A fitted model's guesses for known or invented materials (not calculations):

Zr2AsTe2 (R-3m) by ML-r²SCAN+rVV10 => density of states at the Fermi level 0.35 per eV per atom